Estimated by a model fitted to DFT

{"formula": "BN", "sg": "F-43m", "case": "interstitial Pd diffusion, zinc-blende, q=+2", "xc": "ML-predicted HSE06", "migration barrier [eV]": 2.15}